Rough figures, taken from calculations and perturbed at random

approximate HSE06 gives Mg on Hf's site next to W on Hf's site in monoclinic HfO2 in P21/c a stabilization energy of the pair in Mg_Hf(-2) + W_Hf(+1) → Mg_Hf–W_Hf(-1) of 1.06 eV.
approximate HSE06 predicts that the W-on-In substitution directly beside a vacant In site in crystalline InGaZnO4, with Ga and Zn ordered in rows (remark: W_In(+3) may not be converged) has a pair binding energy (W_In(+3) + v_In(-3) → W_In–v_In(0)) of 3.35 eV.